## Pmc21 ScAlN2(100) [wurtzite (11-20)] on P-31m Ta2N(10-10)
ML-r2SCAN+rVV10 results
shortest film–substrate distance: 2.0 Å

## cubic CoSi(100) on hexagonal Co(0001)
ML-r2SCAN+rVV10 results
shortest film–substrate distance: 2.2 Å

## R-3c LaAlO3(11-20) on F-43m AlSb(110)
ML-r2SCAN+rVV10 results
shortest film–substrate distance: 1.8 Å

## orthorhombic Co$_2$Si(001) on tetragonal Si$_3$Ge(110) [diamond structure (100)]
ML-r2SCAN+rVV10 results
shortest film–substrate distance: 2.2 Å

## Pnma PtGe(001) on F-43m BeSe(100)
ML-r2SCAN+rVV10 results
shortest film–substrate distance: 2.2 Å

## P-3m1 Ta2C(01-11) on P4/mmm NbIr(110)
ML-r2SCAN+rVV10 results
shortest film–substrate distance: 2.2 Å

## cubic CdTe(110) on half-Heusler LiAlSi(110)
ML-r2SCAN+rVV10 results
shortest film–substrate distance: 2.6 Å

## bcc Nb(110) on hexagonal CdSe(0001)A
ML-r2SCAN+rVV10 results
shortest film–substrate distance: 2.6 Å

## orthorhombic V$_2$B$_3$(010) on eulytite-type Bi$_4$Ge$_3$O$_{12}$(110)
ML-r2SCAN+rVV10 results
shortest film–substrate distance: 1.8 Å

## orthorhombic perovskite NaMgF$_3$(010) on α-CdP$_2$(100)
ML-r2SCAN+rVV10 results
shortest film–substrate distance: 2.4 Å

## matlockite-type PbBrF(001) on trigonal MgO$_2$H$_2$(0001)
ML-r2SCAN+rVV10 results
shortest film–substrate distance: 2.6 Å

## Cmcm Hf3AlN(021) on Fm-3m K2Te(110)
ML-r2SCAN+rVV10 results
shortest film–substrate distance: 2.9 Å

## P21/c La2Si2O7(011) on Fm-3m Cu(100), fit 3
ML-r2SCAN+rVV10 results
shortest film–substrate distance: 2.1 Å

## I222 Ag2BaSnSe4(001) on P63mc CdS(11-20)
ML-r2SCAN+rVV10 results
shortest film–substrate distance: 2.6 Å

## Fm-3m YSb(100) on Pbcm TlF(100)
ML-r2SCAN+rVV10 results
shortest film–substrate distance: 2.9 Å

## TiSi$_2$(001) (Fddd) on cubic SrN$_2$O$_6$(100)
ML-r2SCAN+rVV10 results
shortest film–substrate distance: 1.7 Å

## hexagonal MnTe(10$\bar{1}$0) on hexagonal CdS(10$\bar{1}$0)
ML-r2SCAN+rVV10 results
shortest film–substrate distance: 2.5 Å

## tetragonal CuGaTe$_2$(110) on tetragonal SrWO$_4$(001)
ML-r2SCAN+rVV10 results
shortest film–substrate distance: 2.0 Å

## hexagonal Ta$_5$N$_6$(0001) on tetragonal MnGa(001), lattice match 3
ML-r2SCAN+rVV10 results
shortest film–substrate distance: 2.3 Å

## orthorhombic SrHfO$_3$(010) on cubic GaN(110)
ML-r2SCAN+rVV10 results
shortest film–substrate distance: 1.9 Å

## β-Mo$_2$N(001) on cubic ZnSe$_2$(100)
ML-r2SCAN+rVV10 results
shortest film–substrate distance: 2.5 Å

## hexagonal YCu$_5$(10$\bar{1}$0) on cubic SrTiO$_3$(110), lattice match 2
ML-r2SCAN+rVV10 results
shortest film–substrate distance: 2.0 Å

## cubic PbTe(100) on trigonal SiO$_2$(10$\bar{1}$0)
ML-r2SCAN+rVV10 results
shortest film–substrate distance: 2.2 Å

## stannite Cu$_2$CdSnTe$_4$(001) on cubic MgTe$_2$(110)
ML-r2SCAN+rVV10 results
shortest film–substrate distance: 2.6 Å